| crystal | method | γ$_{int}$ [J/m^2] |
|---|---|---|
| Au$_{3}$Cu/Si(111) contact, with interfacial S | ML-r2SCAN | 0.32 |
| NbZn3 on diamond(110) | ML-r2SCAN | 4.01 |
| Y$_{2}$Au/InAs(001) contact | ML-r2SCAN | -1.52 |
| Er$_{5}$Si$_{3}$/GaP(001) contact | ML-r2SCAN | -0.77 |
| ScIr/ZnO(10$\bar{1}$0) contact | ML-r2SCAN | -1.84 |
| PtGe/α-Ga$_{2}$O$_{3}$(0001) contact | ML-r2SCAN | 1.38 |
| Mo3S4 on diamond(001) | ML-r2SCAN | 4.26 |
| LaPt5 on Si(001), with segregated As | ML-r2SCAN | -0.58 |
| Ti$_{2}$Ga/3C-SiC(110) contact | ML-r2SCAN | 1.44 |
| Ca$_{5}$Ag$_{3}$/Ge(110) contact | ML-r2SCAN | -0.69 |
| CoAl/InAlAs$_{2}$(001) contact | ML-r2SCAN | 1.39 |
| CrP$_{2}$/Si(110) contact | ML-r2SCAN | 1.21 |